Ta dissolved in Ni at 400 K; ML-r2SCAN; ΔG_seg at grain boundaries -0.52 eV
H dissolved in W at 750 K; ML-r2SCAN; ΔG_seg at grain boundaries -1.39 eV
Te dissolved in Cu at 500 K; ML-r2SCAN; ΔG_seg at grain boundaries -0.96 eV
Tl in Ti at 700 K; ML-r2SCAN; ΔG_seg at grain boundaries -0.33 eV
Ba dissolved in Ag at 450 K; ML-r2SCAN; ΔG_seg at grain boundaries -1.43 eV
I dissolved in Cu at 850 K; ML-r2SCAN; ΔG_seg at grain boundaries -1.26 eV
Zn dissolved in Au at 800 K; ML-r2SCAN; ΔG_seg at grain boundaries -0.19 eV
O dissolved in Cu at 500 K; ML-r2SCAN; ΔG_seg at grain boundaries -0.87 eV
Tl in Al at 750 K; ML-r2SCAN; ΔG_seg at grain boundaries -0.74 eV
Ni dissolved in Rh at 400 K; ML-r2SCAN; ΔG_seg at grain boundaries -0.20 eV
N in Ta at 700 K; ML-r2SCAN; ΔG_seg at grain boundaries -1.27 eV
Rh dissolved in Cu at 900 K; ML-r2SCAN; ΔG_seg at grain boundaries -0.13 eV
Ba dissolved in Pt at 900 K; ML-r2SCAN; ΔG_seg at grain boundaries -1.90 eV
B dissolved in Ni at 700 K; ML-r2SCAN; ΔG_seg at grain boundaries -1.60 eV
Co dissolved in Ru at 450 K; ML-r2SCAN; ΔG_seg at grain boundaries -0.33 eV
Zr dissolved in Ta at 850 K; ML-r2SCAN; ΔG_seg at grain boundaries -0.51 eV
Nb dissolved in W at 500 K; ML-r2SCAN; ΔG_seg at grain boundaries -0.36 eV
Y in Al at 850 K; ML-r2SCAN; ΔG_seg at grain boundaries -0.90 eV
N dissolved in Pt at 600 K; ML-r2SCAN; ΔG_seg at grain boundaries -0.37 eV
Hg in Cu at 750 K; ML-r2SCAN; ΔG_seg at grain boundaries -0.52 eV
V dissolved in Ni at 800 K; ML-r2SCAN; ΔG_seg at grain boundaries -0.18 eV
Ge dissolved in W at 750 K; ML-r2SCAN; ΔG_seg at grain boundaries -1.49 eV
H-doped hcp-Co at 600 K; ML-r2SCAN; ΔG_seg at grain boundaries -0.17 eV
P in Ru at 600 K; ML-r2SCAN; ΔG_seg at grain boundaries -1.41 eV